Within an ML model of the study of adsorption in HSE06+D4 (starting from r2SCAN's structures), the (102) surface of Ba4Ge4O11 in Pmc21 is found to have an adsorption energy of OH by HSE06+D4 of 0.20 eV.

Within ML-DFT (r2SCAN), a (11-20)-oriented Ru2Si surface in P31m is found to have an adsorption energy of F by r2SCAN of -0.82 eV.

Within ML-DFT (r2SCAN), a (001)-oriented CH3KN2O surface in Pbca is found to have an adsorption energy of H by r2SCAN of 1.20 eV.

a (101)-oriented TiTaC2 surface in P42/mmc was studied in an ML model of the study of adsorption in HSE06+D4 (starting from r2SCAN's structures), where its adsorption energy of CO by HSE06+D4 equals -1.61 eV.

a (105)-oriented TbMn2Ge2 surface in I4/mmm was studied in ML-RPBE, where its adsorption energy of N by RPBE equals -0.25 eV.

Within ML-RPBE, the (021) surface of VCr5Mn6 in Cmmm is found to have an adsorption energy of OH by RPBE of -1.21 eV.

Within ML-DFT (r2SCAN), a (001)-oriented Cu2CdGeS4 surface in I-42m is found to have an adsorption energy of O by r2SCAN of 2.02 eV.

a (130)-oriented Th3ZnCo surface in Cmcm was studied in ML-RPBE, where its adsorption energy of CO by RPBE equals -2.05 eV.

Within ML-RPBE, a (10-1)-oriented La4Ga2Si5 surface in P2/m is found to have an adsorption energy of O by RPBE of -1.64 eV.

Within ML-DFT (r2SCAN), a (01-18)-oriented Zr9Ta3W15C20 surface in R-3m is found to have an adsorption energy of H by r2SCAN of -0.86 eV.

The (10-13) surface of Be3Tl in P63/mmc was studied in an ML model of the study of adsorption in HSE06 (starting from r2SCAN's structures), where its adsorption energy of O by HSE06 equals -2.04 eV.

a (20-1)-oriented Cr3ReBi8 surface in C2/m was studied in ML-RPBE, where its adsorption energy of CO by RPBE equals -0.99 eV.

Within ML-DFT (r2SCAN), the (112) surface of BaCuAs2 in Cmcm is found to have an adsorption energy of N by r2SCAN of 0.87 eV.

Within ML-RPBE, a (01-18)-oriented CoNi surface in R-3m is found to have an adsorption energy of C by RPBE of 2.10 eV.

Within ML-RPBE, a (221)-oriented Cr3GaN surface in Pm-3m is found to have an adsorption energy of O by RPBE of -1.16 eV.

Within an ML model of the study of adsorption in HSE06 (starting from r2SCAN's structures), a (0001)-oriented Mg2IrIn surface in P63/mmc is found to have an adsorption energy of H by HSE06 of -0.47 eV.

a (01-12)-oriented Ac2PtSe surface in R-3m was studied in ML-RPBE, where its adsorption energy of H by RPBE equals -0.37 eV.

Within an ML model of the study of adsorption in HSE06+D4 (starting from r2SCAN+rVV10's structures), the (111) surface of BaGa2O4 in P21/c is found to have an adsorption energy of H by HSE06+D4 of -0.32 eV.

The (0001) surface of LaNi6P4 in P-6m2 was studied in ML-RPBE, where its adsorption energy of N by RPBE equals -0.16 eV.

a (10-14)-oriented Nb5WO9 surface in R32 was studied in ML-RPBE, where its adsorption energy of N by RPBE equals -0.99 eV.

a (100)-oriented PrNb7Ni2As9Pd7 surface in Pbcm was studied in ML-DFT (r2SCAN), where its adsorption energy of O by r2SCAN equals -0.98 eV.

Within ML-DFT (r2SCAN), the (10-12) surface of C2ZrN3 in P-3m1 is found to have an adsorption energy of H by r2SCAN of -0.15 eV.

a (021)-oriented Li4PdIn surface in Cmcm was studied in ML-RPBE, where its adsorption energy of S by RPBE equals -2.23 eV.

Within an ML model of the study of adsorption in HSE06 (starting from r2SCAN+rVV10's structures), a (11-1)-oriented AgAlTeS surface in Cc is found to have an adsorption energy of H by HSE06 of 0.50 eV.